Estimated by a model fitted to DFT

Calculations on P63/mmc Mo2GaC(10-10) on Fm-3m ScB12(110) with surrogate r2SCAN+rVV10 yield a work of separation of 2.64 J m⁻².
Calculations on niobium diboride (10-11) (P6/mmm)/nickel monoboride (010) (Cmcm) with surrogate r2SCAN+rVV10 yield a work of separation of 3.15 J m⁻².
Calculations on the rhenium(0001)–B-terminated magnesium diboride (10−14) interface with surrogate r2SCAN+rVV10 (remark: this method has passed no lab check, and failed one on pairs that react) yield a work of separation of 3.36 J m⁻².
Calculations on neodymium oxybromide (001) (P4/nmm)/Ba2ZnN2(001) (I4/mmm) with surrogate r2SCAN+rVV10 yield a work of separation of 0.45 J m⁻².
Calculations on NdMg2(111) (Fd-3m)/ruthenium(10-10) (P63/mmc) with surrogate r2SCAN+rVV10 yield a work of separation of 3.79 J m⁻².
Calculations on platinum monogermanide (011) (Pnma)/Cr3C(011) (Pnma) with surrogate r2SCAN+rVV10 yield a work of separation of 3.29 J m⁻².
Calculations on tungsten(100) (Pm-3n)/zinc(0001) (P63/mmc) with surrogate r2SCAN+rVV10 yield a work of separation of 3.47 J m⁻².
Calculations on Pm-3m ScRh3(100) on Im-3m Li(100) with surrogate r2SCAN+rVV10 yield a work of separation of 3.03 J m⁻².
With surrogate r2SCAN+rVV10, we obtain for V3S(101) (I-42m)/Ti3O(10-10) (P-31c) a work of separation of 3.72 J m⁻².
Calculations on iridium(100) (Fm-3m)/pentavanadium trisilicide (110) (I4/mcm) with surrogate r2SCAN+rVV10 yield a work of separation of 6.13 J m⁻².
With surrogate r2SCAN+rVV10, we obtain for Nb5Ge3(101) (I4/mcm)/HZO(10-2) (P21) [ferroelectric hafnia (210)] (remark: this method failed a lab check: work of separation) a work of separation of 2.18 J m⁻².
Calculations on cobalt digermanide (201) (Cmce)/cobalt distannide (110) (I4/mcm) with surrogate r2SCAN+rVV10 yield a work of separation of 1.6 J m⁻².
Calculations on tantalum hemicarbide (0001) (P-3m1)/indium arsenide (110) (F-43m) with surrogate r2SCAN+rVV10 (remark: this method failed a lab check: work of separation) yield a work of separation of 2.6 J m⁻².
With surrogate r2SCAN+rVV10, we obtain for BaMg2P2(0001) (P-3m1)/bismuth selenide (0001) (R-3m) a work of separation of 0.63 J m⁻².
With surrogate r2SCAN+rVV10, we obtain for TiGa3(101) (I4/mmm)/YNi2(110) (Fd-3m) a work of separation of 3.66 J m⁻².
With surrogate r2SCAN+rVV10, we obtain for K2Pt(111) (Fm-3m)/indium fluoride (0001) (R-3c) a work of separation of 1.05 J m⁻².
Calculations on sodium tetrafluoroaluminate (010) (Cmcm)/bismuth oxyfluoride (001) (P4/nmm) with surrogate r2SCAN+rVV10 yield a work of separation of 0.39 J m⁻².
Calculations on triiron silicide (110) (Fm-3m)/cobalt(II) oxide (100) (Fm-3m) with surrogate r2SCAN+rVV10 (remark: this method failed a lab check: work of separation) yield a work of separation of 1.06 J m⁻².
Calculations on CuMnAs(100) (P4/nmm)/Ag2BaS2(0001) (P-3m1) with surrogate r2SCAN+rVV10 (remark: this method failed a lab check: work of separation) yield a work of separation of 1.22 J m⁻².
With surrogate r2SCAN+rVV10, we obtain for LaCd(110) (Pm-3m)/thulium oxyiodide (001) (P4/nmm) (remark: this method failed a lab check: work of separation) a work of separation of 0.87 J m⁻².
With surrogate r2SCAN+rVV10, we obtain for Ti2GaN(0001) (P63/mmc)/TaRu(110) (P4/mmm) a work of separation of 5.32 J m⁻².
With surrogate r2SCAN+rVV10, we obtain for the tantalum(110)–Ti-terminated pentatitanium trisilicide (10−11) interface (remark: this method has passed no lab check, and failed one on pairs that react) a work of separation of 4.12 J m⁻².
With surrogate r2SCAN+rVV10, we obtain for the zirconium(0001)–W-terminated ditungsten boride (001) interface (remark: this method has passed no lab check, and failed one on pairs that react) a work of separation of 5.02 J m⁻².
With surrogate r2SCAN+rVV10, we obtain for Nb3Au(100) (Pm-3n)/Pd7Se4(100) (P21212) a work of separation of 4.09 J m⁻².
Calculations on the molybdenum(110)–strontium fluoride (110) interface with surrogate r2SCAN+rVV10 (remark: this method failed a lab check: a work of adhesion's change between two substrates) yield a work of separation of 0.47 J m⁻².
With surrogate r2SCAN+rVV10, we obtain for cobalt monoboride (210) (Pnma)/yttrium monoselenide (100) (Fm-3m) a work of separation of 2.42 J m⁻².
With surrogate r2SCAN+rVV10, we obtain for copper(II) sulfide (0001) (P63/mmc)/beryllium selenide (111)A (F-43m) (remark: this method failed a lab check: work of separation) a work of separation of 1.07 J m⁻².
With surrogate r2SCAN+rVV10, we obtain for HfIr3(111) (Pm-3m)/cobalt(10-10) (P63/mmc) a work of separation of 4.61 J m⁻².
With surrogate r2SCAN+rVV10, we obtain for copper(100) (Fm-3m)/gold(110) (Fm-3m) a work of separation of 2.82 J m⁻².
With surrogate r2SCAN+rVV10, we obtain for P6/mmm YSi2(11-20) on Cmcm La3TaO7(110) (remark: this method failed a lab check: work of separation) a work of separation of 1.11 J m⁻².
Calculations on MgAu(110) (Pm-3m)/La2Pd2O5(100) (P42/m) with surrogate r2SCAN+rVV10 (remark: this method failed a lab check: work of separation) yield a work of separation of 1.23 J m⁻².
Calculations on LaMg2(100) (Fd-3m)/yttrium fluoride (010) (Pnma) with surrogate r2SCAN+rVV10 (remark: this method failed a lab check: work of separation) yield a work of separation of 0.64 J m⁻².